Estimated by a model fitted to DFT

ML-predicted r2SCAN+rVV10 gives NdCd (100) grown on hafnium silicate (101) (remark: this method failed a lab check: work of separation) an ideal work of separation of 2.1 J/m².